We used a machine-learned model to estimate what the named method would give for every value below; these are not calculations or measurements. Some random noise has been added.

Q: What is the estimated r2SCAN+rVV10 work of separation (relaxed separated slabs minus the joined interface, per unit area, with the impurity on its preferred side) for the Sn(100)/fluorite-type CoSi2(111) interface with 2.5 atoms/nm² of F (remark: this method has passed no lab check, and failed one on pairs that react)? A: 1.33 J/m2.
Turning to the nearest-neighbour pair of a substitutional Fe atom and the Zr_i defect in Ge (Fd-3m), the estimated HSE06 defect-pair binding energy (all species neutral, positive for attraction) amounts to 2.44 eV.
Result for an extra H atom between lattice sites immediately neighbouring Ru at an interstitial site in Ge (Fd-3m), estimated HSE06 level, binding energy (drop in energy from two distant neutral defects to one neutral pair): 2.04 eV.
This section concerns an extra Zr atom between lattice sites next to Sr occupying one Ge site in GeO2 (P3121), whose binding energy (separated minus paired, all defects neutral) in estimated HSE06 is 8.29 eV.
Turning to an interstitial Hf atom and a substitutional B atom on neighbouring sites in Si (Fd-3m), the estimated HSE06 neutral-state binding energy amounts to 1.3 eV.
For the binding energy (separated minus paired, all defects neutral) for Li substituting for Ga directly beside one Ta atom in an interstitial position in zinc-blende GaSb, the estimated HSE06 value is 1.9 eV.
Using estimated r2SCAN, we find that the relaxed separation energy per unit area for a film of Sn(100) on β-silicon nitride-type Si3N4(0001) with 8.7 atoms/nm² of Al at the interface (remark: not checked against measurements) is 1.11 J/m².
Within estimated r2SCAN, the segregation energy (energy change on moving the dopant from inside the semiconductor to its most stable interface site) for one Zr atom in an interstitial position at the junction of Ta and Si(110) (remark: an idealized interface) comes to -2.28 eV.
For substitutional Te on the O site paired with the Ru_i defect at nearest-neighbour distance in ZnO, the estimated HSE06 neutral complex binding energy is 0.4 eV.
Estimated r2SCAN predicts the relaxed separation work (lower of the values for leaving the impurity on the film or on the substrate) for Ta(110) on bixbyite-type In2O3(110) with 9.6e14 atoms/cm² of H where the two meet (remark: not checked against measurements) to be about 2.1 J/m².
Our estimated HSE06 estimate of the defect-defect binding energy for the Cu_Ge substitutional defect and a single Br atom replacing Si on neighbouring sites in SiGe, ordered as zinc blende (the real alloy is random) (remark: all defects neutral) is about 2.58 eV.
[estimated HSE06] The total binding energy (fully separated minus clustered, neutral charge states throughout) for a single GaCV defect in Ge is 0.5 eV.
Here the segregation energy (minimum dopant energy over interface sites minus its energy within the semiconductor) for interstitial Mo at the buried interface of Ca-covered Ge(001) (remark: an idealized interface) is given by estimated r2SCAN as -2.1 eV.
Within the estimated r2SCAN approximation, the dopant segregation energy (best interface site relative to the semiconductor interior, negative if the interface is preferred) for the Ge-on-Si substitution at an interface site in the Mo3Ge/Si(001) stack (remark: an idealized interface) takes the value 0.0 eV.
